Learned estimates of DFT results for possibly hypothetical materials

orthorhombic ScTeCl [Pnma] by ML-r²SCAN+rVV10 -> universal anisotropy index 1.90
orthorhombic CaGePdRhAu [Pmm2] by ML-r²SCAN -> universal anisotropy index 0.61
rhombohedral In3ScY4 [R-3m] by ML-r²SCAN -> universal anisotropy index 2.51
Zr3Al3Co4Ni2 [P2/m] by ML-r²SCAN -> universal anisotropy index 0.148